Machine-learning estimates, not calculations

## fluorite-type DyH2(110)/face-centered cubic Au(111) junction
ML-estimated r2SCAN+rVV10 results
work of separation: 2.18 J/m²

## hexagonal YB2(10-11)/rhombohedral PdCoO2(01-12) junction
ML-estimated r2SCAN+rVV10 results
work of separation: 2.95 J/m²

## B2 TmTl(100)/rhombohedral Ga2O3(01-12) junction
ML-estimated r2SCAN+rVV10 results
remark: this method failed a lab check: work of separation
work of separation: 3.35 J/m²

## R-3m Y2C(0001) on R-3c Zr3O(0001)
ML-estimated r2SCAN+rVV10 results
work of separation: 2.48 J/m²

## body-centered cubic V(110)/hexagonal CuScO2(10-10) junction
ML-estimated r2SCAN+rVV10 results
remark: this method failed a lab check: work of separation
work of separation: 3.06 J/m²

## anatase-type TiO2(101)–Mg(0001) interface
ML-estimated r2SCAN+rVV10 results
remark: this method failed a lab check: a work of adhesion's change between two substrates
work of separation: 1.15 J/m²

## β-Ta2N(10-10)/hexagonal Tm(10-10) junction
ML-estimated r2SCAN+rVV10 results
work of separation: 3.58 J/m²

## Pnma SrY2O4(001) on Pna21 MgGeN2(100)
ML-estimated r2SCAN+rVV10 results
work of separation: 1.84 J/m²

## hexagonal YGa2(10-11)/cubic Ge(100) junction
ML-estimated r2SCAN+rVV10 results
remark: this method failed a lab check: work of separation
work of separation: 1.65 J/m²

## Fm-3m Cu(100) on Fm-3m TiC(100)
ML-estimated r2SCAN+rVV10 results
work of separation: 2.44 J/m²

## I-42d AgAlTe2(110) on F-43m ScNiBi(110)
ML-estimated r2SCAN+rVV10 results
work of separation: 1.53 J/m²

## monoclinic Lu2WO6(101)/cubic LiBr(110) junction
ML-estimated r2SCAN+rVV10 results
work of separation: 1.05 J/m²

## P63/mmc NiAs(10-10) on Fm-3m LaMg3(100)
ML-estimated r2SCAN+rVV10 results
work of separation: 2.68 J/m²

## monoclinic Zn3Mo2O9(001)/C-type Ho2O3(100) junction
ML-estimated r2SCAN+rVV10 results
work of separation: 1.4 J/m²

## Pm-3m TmIn3(100) on F-43m BAs(110)
ML-estimated r2SCAN+rVV10 results
remark: this method failed a lab check: work of separation
work of separation: 1.64 J/m²

## P42/m La2Pd2O5(110) on P63/mmc BaNiO3(10-10)
ML-estimated r2SCAN+rVV10 results
work of separation: 1.3 J/m²

## R-3 BiI3(01-12) on I41/a BaMoO4(001)
ML-estimated r2SCAN+rVV10 results
work of separation: 0.35 J/m²

## face-centered cubic Pt(111)/hexagonal Mg(0001) junction
ML-estimated r2SCAN+rVV10 results
work of separation: 3.74 J/m²

## orthorhombic Ru2Si(001)/B2 NdZn(100) junction
ML-estimated r2SCAN+rVV10 results
work of separation: 3.65 J/m²

## orthorhombic GeSe(100)/rhombohedral YOF(01-12) junction
ML-estimated r2SCAN+rVV10 results
work of separation: 0.53 J/m²

## Co2Si-type Ni2Ge(001)/tetragonal TiAl(101) junction
ML-estimated r2SCAN+rVV10 results
work of separation: 4.25 J/m²

## cubic ScPt(111)/cubic CaO(100) junction
ML-estimated r2SCAN+rVV10 results
remark: this method failed a lab check: work of separation
work of separation: 1.12 J/m²

## hexagonal Ti(10-10)/hexagonal Sm(0001) junction
ML-estimated r2SCAN+rVV10 results
work of separation: 2.9 J/m²

## hexagonal Zr5Al3C(10-10)/bct Pa(110) junction
ML-estimated r2SCAN+rVV10 results
work of separation: 3.01 J/m²

## sulvanite-type Cu3TaTe4(110)/cubic perovskite RbGeI3(110) junction
ML-estimated r2SCAN+rVV10 results
work of separation: 0.57 J/m²

## P6/mmm TaB2(0001) on I4122 CdAs2(100)
ML-estimated r2SCAN+rVV10 results
remark: this method failed a lab check: work of separation
work of separation: 2.48 J/m²

## Pbcn Mo2C(111) on Pnma Ni3B(001)
ML-estimated r2SCAN+rVV10 results
work of separation: 4.71 J/m²

## tetragonal FePt(001)/cubic CoSi(110) junction
ML-estimated r2SCAN+rVV10 results
work of separation: 4.03 J/m²

## body-centered cubic V(100)/rhombohedral CuRhO2(10-14) junction
ML-estimated r2SCAN+rVV10 results
remark: this method failed a lab check: work of separation
work of separation: 5.49 J/m²

## orthorhombic Ag2GeS3(110)/monoclinic TaON(11-1) junction
ML-estimated r2SCAN+rVV10 results
work of separation: 0.88 J/m²

## ε-GaSe(0001)/rhombohedral NiBr2(0001) junction
ML-estimated r2SCAN+rVV10 results
work of separation: 0.27 J/m²

## P42/mnm Ti2N(111) on Fm-3m Ca(110)
ML-estimated r2SCAN+rVV10 results
work of separation: 1.71 J/m²